At the ML-r²SCAN+rVV10 level, Pd(111) deposited on monoclinic tungsten trioxide-structured WO₃(010) (remark: this method failed a lab check) shows a work of separation of 0.63 J/m².

According to ML-r²SCAN+rVV10, Rh(001) deposited on Mn5Si3-structured Ti₅Si₃(101̄0) (remark: this method failed a lab check) has a work of separation of 5.65 J/m².